Estimates, from a fitted model

For each compound: ML-estimated highest Γ-point phonon frequency [cm⁻¹]; ML-estimated enthalpy of formation [eV/atom]
Cd$_{0.5}$Sr$_{0.5}$O is 410 -2.21
Ni$_{2}$AsHO$_{5}$ is 2000 -1.37
Li5GeO4 is 780 -2.20
La2Ir2O7 is 650 -2.30
Fe$_{0.723}$Cr$_{1.687}$Al$_{0.35}$O$_{4}$ (Fd$\bar{3}$m) is 740 -2.34
MnO$_{2.85}$S$_{0.15}$Sc is 750 -2.98
CeGePb is 190 -0.63
LaZnAg$_{4}$As$_{3}$ is 210 -0.41
LaAg1.25Sb1.9B0.1 is 240 -0.72
FeAsSe$_{3}$ is 310 -0.27
ZrMnPO is 530 -1.97
Na11Li2NbIr4O17 is 730 -1.72
K$_{6}$BaCdAs$_{2}$S$_{10}$ is 430 -1.15
Pr$_{5}$Si$_{2}$Ge$_{0.6}$Pd$_{1.4}$ is 270 -0.83
SnO$_{7}$ is 1200 -0.32
Si$_{0.8}$Sn$_{1.2}$H$_{2}$O$_{3}$ is 2400 -1.61
Hf$_{0.92}$Zr$_{0.08}$SiO$_{4}$ is 1000 -3.56
Al$_{2}$O$_{2.9}$S$_{0.1}$ is 850 -3.43
ZrAg2GeSeS4 is 410 -0.77
Nb$_{3}$S$_{6}$Sb is 430 -1.05
Ca$_{4}$HfN$_{4}$ is 670 -1.32
NaS$_{6}$Ti$_{3}$ (P$\bar{3}$m1) is 400 -1.49
Fe$_{2}$Au$_{3}$F$_{15}$ is 610 -1.59
LiLa$_{2}$S$_{3}$H is 730 -1.94
Mo2Se2 is 280 -0.51
TaAsSn is 250 -0.32
LuGaO$_{3}$ (Pnma) is 690 -3.09
CSiO$_{4}$ (I4$_{1}$/amd) is 1600 -2.26
Sr2MgO4 (I4/mmm) is 630 -2.70
K$_{2}$NaYF$_{6}$ is 500 -3.61
K2FeAs2O7 is 920 -1.78
BaSm$_{2}$Te$_{5}$O$_{14}$ is 770 -2.04